Crystal, Symmetry, Functional, Plasma frequency [eV]
nickel tin phosphide Ni6Sn2P, "P-62m, hexagonal", ML-DFT-r2SCAN, 3.8